Estimated by a model fitted to DFT

ML-estimated r2SCAN+rVV10 run on Fd-3m LiGa(110) on Im-3m V(100) finished: work of separation = 2.47 J m-2